Estimates for ideal, clean interfaces

{"compound": "P6222 NbSi2(0001) on Pm-3m FeRh(110)", "method": "surrogate r2SCAN+rVV10", "separation work [J/m2]": 4.1}
{"compound": "Mo2C(010)/Ta2N(0001) interface", "method": "surrogate r2SCAN+rVV10", "separation work [J/m2]": 5.6}
{"compound": "TlCl(110)/TbNiSb(100) interface", "method": "surrogate r2SCAN+rVV10", "separation work [J/m2]": 0.9}
{"compound": "NbP(001)/Rh2O3(100) interface", "method": "surrogate r2SCAN+rVV10", "remark": "this method failed a lab check: work of separation", "separation work [J/m2]": 4.5}